Machine-learning estimates, not calculations

We ran ML-predicted r²SCAN+rVV10 on hexagonal Ru (0001) on a cubic ZrRh3 (100) substrate and found that its work of separation W_sep is 4.8 J/m^2.
We ran ML-predicted r²SCAN+rVV10 on tetragonal SrGa4 (112) on a cubic LaRu2 (100) substrate and found that its work of separation W_sep is 2.4 J/m^2.
We ran ML-predicted r²SCAN+rVV10 on Fm-3m YSe(100) on Ibam Ti6Ge5(010) and found that its work of separation W_sep is 1.7 J/m^2.
We ran ML-predicted r²SCAN+rVV10 on cubic HoTl (100) on a C49 ZrSi2 (001) substrate and found that its work of separation W_sep is 2.8 J/m^2.
When hexagonal Y5Ge3 (0001) on a fcc Au (100) substrate is calculated with ML-predicted r²SCAN+rVV10, the work of separation W_sep is 3.4 J/m^2.
When α-Pt2Si (112) on a cubic SnF3 (111) substrate is calculated with ML-predicted r²SCAN+rVV10 (remark: this method failed a lab check: work of separation), the work of separation W_sep is 0.7 J/m^2.
When trigonal ZrTe2 (0001) on a cubic TiIr3 (110) substrate is calculated with ML-predicted r²SCAN+rVV10, the work of separation W_sep is 1.9 J/m^2.
We ran ML-predicted r²SCAN+rVV10 on a film of Tl (0001) on LiAlO2 (100) (remark: this method failed a lab check: a work of adhesion's change between two substrates) and found that its work of separation W_sep is 0.4 J/m^2.
We ran ML-predicted r²SCAN+rVV10 on orthorhombic Sc2S3 (001) on an orthorhombic TlF (100) substrate and found that its work of separation W_sep is 0.3 J/m^2.
When C15 HfMo2 (100) on a tetragonal HfH2 (101) substrate is calculated with ML-predicted r²SCAN+rVV10, the work of separation W_sep is 3.2 J/m^2.
We ran ML-predicted r²SCAN+rVV10 on bcc W (110) on a cubic ScNiBi (110) substrate (remark: this method failed a lab check: work of separation) and found that its work of separation W_sep is 3.6 J/m^2.
When cubic HfRu (100) on a cubic RbCaF3 (100) substrate is calculated with ML-predicted r²SCAN+rVV10 (remark: this method failed a lab check: work of separation), the work of separation W_sep is 1.4 J/m^2.